Estimates, from a fitted model

Columns: ML-estimated modulus of elasticity [gigapascals]; ML-estimated room-temperature thermal conductivity [W/(cm K)]; ML-estimated compression modulus [GPa]; ML-estimated formation enthalpy [eV/atom]; ML-estimated melting temperature [K]
K2Sr(SO4)2 (potassium strontium sulfate) = 52 0.014 44 -2.31 1139
BaIn4Se7 [Pc] = 42.0 0.0054 32 -0.95 1246
Ni0.46Cu0.54 = 172 1.4 160 -0.01 1302
Mo5Sb2Si = 262 0.21 210 -0.16 1996
hexagonal Co3CdC2 [P63/mmc, no. 194] = 230 0.19 200 0.10 1391
cubic TiV2O7 [Pa-3, no. 205] = 93 0.042 55 -2.60 1432
Ti0.65Ta0.11V0.204Nb0.036C = 466 0.20 260 -0.86 2905
Nb2C (diniobium carbide) = 287 0.38 240 -0.60 2846
HoCa3 = 24.1 0.30 21 0.02 1041
Hf4TiPN4 = 340 0.15 230 -1.78 2883
Zr3GeC2 = 282 0.27 180 -1.02 2665
Ti3IGeN = 144 0.034 110 -1.13 1798
CrCuS1.2O2.8 = 107 0.025 90 -1.43 1260
Eu0.94Sr0.06 = 19.2 0.011 12 -0.07 1022
LiNi = 90 1.0 79 -0.05 995
Er0.667Yb0.667Sr0.0133Gd0.6537Si2O7 = 176 0.038 150 -3.53 2106